However they are worded, all statements below give machine-learned estimates of the named method's results, not calculations or measurements. Some random noise has been added.

As for interstitial Mn attached to a vacant site bordered by two Al in substitutional positions in Ge (remark: all defects neutral), the interstitial trapping energy with ML-estimated HSE06 comes out at 2.55 eV.
Within ML-estimated HSE06, the binding energy (cost of moving the two defects far apart, all species neutral) for Ga substituting for Ge and the Cu-on-Ge substitution in adjacent positions in the Ge (Fd-3m) lattice comes to 0.2 eV.
With the ML-estimated HSE06 functional, the binding energy for In on a host lattice site as a nearest neighbour of the F interstitial in germanium (remark: all defects neutral) works out to 0.9 eV.
When substitutional Au on the Ge site next to the Cl_i defect in Ge (Fd-3m) (remark: all defects neutral) is treated with ML-estimated HSE06, the pairwise binding energy is about 0.62 eV.
This section concerns a complex of substitutional Ca on the Si site and an extra Cr atom between lattice sites at nearest-neighbour separation in SiGe, ordered as zinc blende (the real alloy is random) (remark: all defects neutral), whose defect-defect binding energy in ML-estimated HSE06 is about 2.25 eV.
Result for Nb occupying one Si site adjacent to the Ti_Si substitutional defect in Si, ML-estimated HSE06 level, pair binding energy (energy of the isolated neutral defects minus that of the neutral pair): about 2.34 eV.
As for the 1NN complex of one Be atom in place of a host Ge atom with Mn occupying one Ge site in germanium, the defect-pair binding energy (all species neutral, positive for attraction) with ML-estimated HSE06 comes out at 0.5 eV.
If ML-estimated HSE06 is used for one Mo atom in an interstitial position and an interstitial Sc atom on neighbouring sites in silicon, the resulting pair binding energy (energy of the isolated neutral defects minus that of the neutral pair) is 1.0 eV.
For Li at an interstitial site paired with H at an interstitial site at nearest-neighbour distance in SiGe, the neutral complex binding energy at the ML-estimated HSE06 level of theory is 0.9 eV.
